## Ba5SiO4Br6 (space group C2/c)
ML-r2SCAN+rVV10 results
mh*: 6.9 mₑ

## Si2AsPOs2 (space group C2/m)
ML-r2SCAN results
mh*: 0.56 mₑ

## Li5PH2O6 (space group P21/c)
ML-r2SCAN results
mh*: 12.3 mₑ

## chlorotrifluoromethane (space group P2_1/c)
ML-r2SCAN+rVV10 results
mh*: 15.3 mₑ